Machine-learning estimates, not calculations

Co₂FeAl (110)/WTe₂ (001) interface | ML-r²SCAN+rVV10 | work of separation: 1.12 J/m²
Ce (111) in contact with CaMoO₄ (112) (scheelite type) | ML-r²SCAN+rVV10 (remark: this method failed a lab check: a work of adhesion's change between two substrates) | work of separation: 2.05 J/m²
Bi (0001)/BeTe (110) interface | ML-r²SCAN+rVV10 (remark: this method failed a lab check: work of separation) | work of separation: 0.26 J/m²
P42/mnm MgH2(101) on P-3m1 CaCd2P2(10-11) | ML-r²SCAN+rVV10 | work of separation: 0.57 J/m²
Cu₃Sn (021)/Sb₂Te₂Se (0001) interface | ML-r²SCAN+rVV10 (remark: this method failed a lab check: work of separation) | work of separation: 0.53 J/m²
Fd-3m YIr2(110) on P63/mmc Ti2GaC(0001) | ML-r²SCAN+rVV10 | work of separation: 4.88 J/m²
Nb₃Pt (110)/Al (100) interface | ML-r²SCAN+rVV10 | work of separation: 4.04 J/m²
NdCd (111)/LuPd (110) interface | ML-r²SCAN+rVV10 | work of separation: 2.05 J/m²
AuSn (10-11)/CaSe (100) interface | ML-r²SCAN+rVV10 (remark: this method failed a lab check: work of separation) | work of separation: 0.73 J/m²
Fd-3m ZnFe2O4(110) on Pbam Bi2Al4O9(100) | ML-r²SCAN+rVV10 | work of separation: 1.5 J/m²
Mg₂Sn (111)/As₂S₃ (010) interface | ML-r²SCAN+rVV10 | work of separation: 0.61 J/m²
Na₃OCl (100)/Rb₂PtCl₆ (100) interface | ML-r²SCAN+rVV10 | work of separation: 0.38 J/m²
Fm-3m ScS(100) on Fd-3m LuRh2(111) | ML-r²SCAN+rVV10 | work of separation: 2.55 J/m²
P-6m2 WC(10-10) on Pm-3m LaPd3(100) | ML-r²SCAN+rVV10 | work of separation: 3.96 J/m²
RuAl (110) in contact with Ta₂C (01−11) (anti-CdI2 type) | ML-r²SCAN+rVV10 (remark: this method has passed no lab check, and failed one on pairs that react) | work of separation: 4.34 J/m²
Na (110) in contact with WSi₂ (110) (molybdenum disilicide type) | ML-r²SCAN+rVV10 (remark: this method has passed no lab check, and failed one on pairs that react) | work of separation: 1.37 J/m²